Estimated by a model fitted to DFT

[surrogate r2SCAN+rVV10] MgPd(110)/Sb2Te3(0001) (remark: this method failed a lab check: work of separation): work of separation (WoS) = 0.98 J/m2
[surrogate r2SCAN+rVV10] HgIn(10-14)/As2Te3(100) (remark: this method failed a lab check: work of separation): work of separation (WoS) = 0.63 J/m2
[surrogate r2SCAN+rVV10] C2 Ni5Ge3(100) on I-42d ZnSiAs2(110) (remark: this method failed a lab check: work of separation): work of separation (WoS) = 2.1 J/m2
[surrogate r2SCAN+rVV10] Li2CeP2(0001)/LaOS(110): work of separation (WoS) = 0.92 J/m2
[surrogate r2SCAN+rVV10] AgCoO2(0001)/SrMg2Sb2(0001): work of separation (WoS) = 1.96 J/m2
[surrogate r2SCAN+rVV10] Bi(0001)/Ni3Sn4(001): work of separation (WoS) = 0.85 J/m2
[surrogate r2SCAN+rVV10] ZrS(001)/BiInO3(110) (remark: this method failed a lab check: work of separation): work of separation (WoS) = 0.87 J/m2
[surrogate r2SCAN+rVV10] BAs(110)/SrHfO3(001): work of separation (WoS) = 1.94 J/m2
[surrogate r2SCAN+rVV10] LaCd(110)/Ho2O2Se(0001) (remark: this method failed a lab check: work of separation): work of separation (WoS) = 1.47 J/m2
[surrogate r2SCAN+rVV10] P63/mmc Co(0001) on Pnma Ca3SiO(110) (remark: this method failed a lab check: work of separation): work of separation (WoS) = 1.94 J/m2
[surrogate r2SCAN+rVV10] LaPb3(110)/Ba3SnO(110): work of separation (WoS) = 1.02 J/m2
[surrogate r2SCAN+rVV10] PdAs2(110)/Ba3SiO5(112) (remark: this method failed a lab check: work of separation): work of separation (WoS) = 0.57 J/m2
[surrogate r2SCAN+rVV10] ZrSi(010)/ErAs(100): work of separation (WoS) = 1.38 J/m2
[surrogate r2SCAN+rVV10] P63/mcm Zr5Ge3(10-10) on P-6m2 WN(10-10): work of separation (WoS) = 3.52 J/m2
[surrogate r2SCAN+rVV10] CuScO2(10-10)/GaSe(0001) [P6_3/mmc]: work of separation (WoS) = 0.3 J/m2
[surrogate r2SCAN+rVV10] CuS2(100)/Ni(110): work of separation (WoS) = 2.8 J/m2
[surrogate r2SCAN+rVV10] GaP(110)/Sc2S3(001): work of separation (WoS) = 1.2 J/m2
[surrogate r2SCAN+rVV10] TaB2(10-11)/AuZn(100): work of separation (WoS) = 2.47 J/m2
[surrogate r2SCAN+rVV10] Fm-3m ErAs(100) on Pnnm CuSe2(101): work of separation (WoS) = 0.88 J/m2
[surrogate r2SCAN+rVV10] YB2(11-20)/TaN(10-10) [P-6m2]: work of separation (WoS) = 2.15 J/m2
[surrogate r2SCAN+rVV10] WC(11-20)/Sm(0001): work of separation (WoS) = 3.62 J/m2
[surrogate r2SCAN+rVV10] SrNb4O6(001)/hexagonal NbN(10-10): work of separation (WoS) = 2.11 J/m2
[surrogate r2SCAN+rVV10] ZrPtGe(001)/Cu3Al(001): work of separation (WoS) = 3.04 J/m2
[surrogate r2SCAN+rVV10] LaCd(110)/Mg2V2O7(001) (remark: this method failed a lab check: work of separation): work of separation (WoS) = 1.66 J/m2
[surrogate r2SCAN+rVV10] Mn2Au(110)/SrMg2Sb2(0001) (remark: this method failed a lab check: work of separation): work of separation (WoS) = 1.31 J/m2
[surrogate r2SCAN+rVV10] PrHg(110)/MnPt(110): work of separation (WoS) = 2.61 J/m2
[surrogate r2SCAN+rVV10] SrSn(010)/TmMg(110): work of separation (WoS) = 1.18 J/m2
[surrogate r2SCAN+rVV10] Ag(110)/WC(11-20): work of separation (WoS) = 2.35 J/m2
[surrogate r2SCAN+rVV10] SrAg5(0001)/SrCl2(111) (remark: this method failed a lab check: work of separation): work of separation (WoS) = 0.4 J/m2
[surrogate r2SCAN+rVV10] InTe(111)/LaNi2(111): work of separation (WoS) = 2.05 J/m2
[surrogate r2SCAN+rVV10] ThOSe(001)/SrTiO3(100): work of separation (WoS) = 0.63 J/m2
[surrogate r2SCAN+rVV10] Fm-3m Co2FeAl(111) on C2/m Ta2Te3(20-1): work of separation (WoS) = 1.44 J/m2